Estimated by a model fitted to DFT

compound, theory, remark, result
face-centered cubic Ni(111)/γ-AgI(111)A interface, estimated r²SCAN+rVV10, this method failed a lab check: work of separation, work of separation per unit area 1.28 J/m²
La(111) on Sn-ended Zr2SnC(0001) (211 MAX structure), estimated r²SCAN+rVV10, "this method has passed no lab check, and failed one on pairs that react", interface separation energy 2.7 J/m²
L12 Ni3Si(111)/L12 ScRh3(111) interface, estimated r²SCAN+rVV10, -, work of separation per unit area 4.1 J/m²
cubic Cu3NbS4(100)/rock-salt LiF(100) interface, estimated r²SCAN+rVV10, -, work of separation per unit area 0.42 J/m²
fcc Au(111)/hexagonal NiSb(10-11) interface, estimated r²SCAN+rVV10, -, work of separation per unit area 2.23 J/m²
CsCl-type NdHg(110)/hexagonal La(0001) interface, estimated r²SCAN+rVV10, -, work of separation per unit area 1.86 J/m²
rock-salt InTe(100)/rhombohedral Bi4Se3(0001) interface, estimated r²SCAN+rVV10, -, work of separation per unit area 0.38 J/m²
La2O3(0001) covered by Ca(001), estimated r²SCAN+rVV10, this method failed a lab check: a work of adhesion's change between two substrates, interface separation energy 1.07 J/m²
Fm-3m Fe3Al(110) on Ia-3 Mg3P2(110), estimated r²SCAN+rVV10, this method failed a lab check: work of separation, work of separation per unit area 2 J/m²
P-3m1 Sb2Te(0001) on Cmcm CsCuO(010), estimated r²SCAN+rVV10, this method failed a lab check: work of separation, work of separation per unit area 0.32 J/m²
cubic Fe(100)/cubic SrMg(100) interface, estimated r²SCAN+rVV10, -, work of separation per unit area 2.72 J/m²
orthorhombic ZrGe2(010)/hexagonal Re(10-10) interface, estimated r²SCAN+rVV10, -, work of separation per unit area 4.36 J/m²
trigonal Ag2F(01-11)/monoclinic Ni3Sn4(001) interface, estimated r²SCAN+rVV10, -, work of separation per unit area 1.5 J/m²
P63/mcm Mn5Ge3(10-10) on P63/m Ti3Se4(10-10), estimated r²SCAN+rVV10, -, work of separation per unit area 1.43 J/m²
TiO2-ended BaTiO3(001) covered by AgMg(110), estimated r²SCAN+rVV10, this method failed a lab check: a work of adhesion's change between two substrates, interface separation energy 1.53 J/m²
tetragonal Pd4Se(100)/hexagonal SrAgP(10-10) interface, estimated r²SCAN+rVV10, this method failed a lab check: work of separation, work of separation per unit area 2.01 J/m²
tetragonal CoPt(001)/trigonal HfTe2(0001) interface, estimated r²SCAN+rVV10, -, work of separation per unit area 1.22 J/m²
Na2O(111) covered by Ce(111), estimated r²SCAN+rVV10, this method failed a lab check: a work of adhesion's change between two substrates, interface separation energy 0.98 J/m²
cubic SnF3(110)/chalcopyrite AgGaTe2(110) interface, estimated r²SCAN+rVV10, -, work of separation per unit area 0.36 J/m²
tetragonal TaAs(103)/monoclinic TaS3(10-1) interface, estimated r²SCAN+rVV10, -, work of separation per unit area 0.5 J/m²
C15 YRh2(111)/cubic ThN(111) interface, estimated r²SCAN+rVV10, -, work of separation per unit area 3.03 J/m²
CsCl-type YbIn(100)/cubic CaF2(110) interface, estimated r²SCAN+rVV10, this method failed a lab check: work of separation, work of separation per unit area 1.02 J/m²
cubic V3Sn(111)/cubic Rb2PbCl6(111) interface, estimated r²SCAN+rVV10, this method failed a lab check: work of separation, work of separation per unit area 2.62 J/m²
tetragonal TiAl(001)/rhombohedral Sb(0001) interface, estimated r²SCAN+rVV10, -, work of separation per unit area 2.27 J/m²
P4/nmm PaAs2(001) on R-3c Zr3O(0001), estimated r²SCAN+rVV10, -, work of separation per unit area 3.22 J/m²
body-centered tetragonal In(101)/tetragonal PbClF(001) interface, estimated r²SCAN+rVV10, this method failed a lab check: work of separation, work of separation per unit area 0.27 J/m²
cubic NiMnSb(110)/rhombohedral PdCoO2(01-15) interface, estimated r²SCAN+rVV10, -, work of separation per unit area 2.72 J/m²
rutile-structured SiO2(100) covered by Sr(111), estimated r²SCAN+rVV10, this method failed a lab check: a work of adhesion's change between two substrates, interface separation energy 0.86 J/m²
TaSi2(0001) covered by Sr(001), estimated r²SCAN+rVV10, "this method has passed no lab check, and failed one on pairs that react", interface separation energy 1.87 J/m²
tetragonal Nb4O5(201)/trigonal HfSe2(0001) interface, estimated r²SCAN+rVV10, this method failed a lab check: work of separation, work of separation per unit area 0.65 J/m²
cubic Rb2Te(110)/rhombohedral NaLuS2(10-14) interface, estimated r²SCAN+rVV10, -, work of separation per unit area 0.33 J/m²
monoclinic SrSiO3(11-1)/tetragonal ZrO2(100) interface, estimated r²SCAN+rVV10, -, work of separation per unit area 0.83 J/m²